Machine-learning estimates, not calculations

α-quartz silicon(IV) oxide in P3221, aluminum-hydrogen pair (Al_{Si}–H_{i}); surrogate HSE06; binding energy of the complex for E_F at the CBM (positive if bound) -0.9 eV
zincblende aluminium arsenide, migration of the S_{As}–v_{As} pair, net charge 0; estimated r²SCAN; migration barrier 2.54 eV
diamond cubic elemental silicon, cobalt-copper pair (Co_{i}–Cu_{i}); ML-predicted HSE06 (remark: shallow levels aren't counted); (+1/0) thermodynamic transition level above the valence band edge 0.74 eV
m-hafnium dioxide, potassium-vacancy pair (K_{Hf}–v_{Hf}); ML-HSE06 (remark: shallow levels aren't counted); (0/−1) thermodynamic transition level above the valence band edge 1.11 eV
rutile germanium oxide, migration of the S_{O}–v_{O} pair, net charge 0; estimated r²SCAN; migration barrier 4.24 eV
hexagonal lanthanum(III) oxide, cadmium-silicon pair (Cd_{La}–Si_{La}); estimated HSE06 (remark: shallow levels aren't counted); (+2/+1) thermodynamic transition level above the valence band edge 0.68 eV
4H-carborundum in P63mc, beryllium-chromium pair (Be_{Si}–Cr_{i}); estimated HSE06; binding energy of the complex for Be_{Si}^{-1} + Cr_{i}^{+2} ⇌ (Be_{Si}-Cr_{i})^{+1} (positive if bound) 2.72 eV
m-zirconium oxide, iron-strontium pair (Fe_{Zr}–Sr_{Zr}); ML-estimated HSE06; binding energy of the complex for neutral pair from neutral constituents (positive if bound) 0.94 eV
ZnSe in F-43m, P migration by the vacancy mechanism, zinc-blende, on Zn's site, paired with a vacancy of Zn, charge -2; surrogate r²SCAN; migration barrier 2 eV
rutile SnO2 in P42/mnm, Be on Sn's site next to Y on Sn's site; ML-estimated HSE06 (remark: shallow levels aren't counted); (0/−1) thermodynamic transition level above the valence band edge 1.2 eV
indium gallium zinc oxide in P2/m, beryllium-oxygen pair (Be_{Zn}–O_{Zn}), an ordered alloy; ML-estimated HSE06 (remark: shallow levels aren't counted); (−1/−2) thermodynamic transition level above the valence band edge 2.86 eV
monoclinic gallia, germanium-oxygen pair (Ge_{Ga}–O_{Ga}); surrogate HSE06 (remark: shallow levels aren't counted); (0/−1) thermodynamic transition level above the valence band edge 3.57 eV